Surrogate-model predictions for real and hypothetical materials:

crystal, symmetry, case, method, remark, result
Fm-3m LaS(100) on F-43m VFeSb(110), -, -, ML-r²SCAN+rVV10, this method failed a lab check, work of separation 1.76 J/m²
CsCuKVTe4, Pna21, -, ML-r²SCAN+rVV10, -, formation energy -0.72 eV/atom
Hf3Ni2Rh3C, P-62m, -, ML-r2SCAN, -, bulk modulus 216 GPa
hafnium, "P6_3/mmc, hexagonal", dilute Pd solute, ML-r2SCAN, -, heat of solution from its element -0.31 eV
Ba2SnSb4, "P-3, trigonal", -, ML-r²SCAN+rVV10, -, shear modulus 14.8 GPa
CsWSbO6, "P-1, triclinic", -, ML-r2SCAN, -, formation energy -2.07 eV/atom
"Zn0.125Cd0.875S0.5625Te0.4375/Al0.5In0.5As interface, strained to GaSb (001)", -, -, ML-HSE06 + spin-orbit coupling, this method failed a lab check, hole barrier from the first layer into the second -0.38 eV
ZnC2O4·2H2O, C2/c, -, ML-r²SCAN+U+rVV10 and HSE06, -, static dielectric constant 5.34